Estimates from a network trained on simulations:

[ML-r2SCAN meta-GGA] tetragonal Ba3In4Sn9As7Ir3 (P-4m2, no. 115): cohesive energy = 3.74 eV/atom
[ML-r2SCAN+rVV10] triclinic Ba2As24Se9S39 (P-1, no. 2): cohesive energy = 3.26 eV/atom